Surrogate-model predictions

Compound & Symmetry & Case & Functional & Remark & (-/2-) charge transition level above the VBM [eV] \\
\hline
monoclinic HfO₂ & P2₁/c & defect pair of silver at the hafnium position and barium at the hafnium position (Ag_Hf–Ba_Hf) & ML-DFT-HSE06 & shallow levels aren't counted & 1.81 \\